Machine-learning estimates, not calculations

Task: estimate the ML-HSE06 result for the Be_Ga-Mg_Ga pair in crystalline InGaZnO4, with Ga and Zn ordered in rows.
Answer: neutral binding energy 0.56 eV

Q: What does ML-HSE06 give for the F_N-Na_i pair in wurtzite GaN in P63mc?
A: The stabilization energy of the pair in F_N(+2) + Na_i(+1) → F_N–Na_i(+3) is -1 eV.

Task: estimate the surrogate HSE06 result for one As atom in place of a host Si atom with the As_Ge substitutional defect as its nearest neighbour in SiGe, ordered as zinc blende (the real alloy is random).
Answer: complex binding energy with E_F at the valence band's top -0.57 eV

Q: What does ML-HSE06 give for a Ge_Cu substitution paired with a nitrogen interstitial in cuprite Cu2O?
A: The complex binding energy for total charge +1 is 0.42 eV.